Properties predicted by machine learning for real and hypothetical materials (not simulated directly):

Al0.6875Ga0.3125As0.5625Sb0.4375/In0.5625Al0.4375P on InAs(001)
functional: ML-HSE06+SOC
remark: this method failed a lab check
electron barrier from Al0.6875Ga0.3125As0.5625Sb0.4375 into In0.5625Al0.4375P: -0.25 eV

monoclinic Sr2PdInO6 in P2_1/c, No. 14
functional: ML-r²SCAN
resistivity ρ at 300 K: 112 micro-ohm cm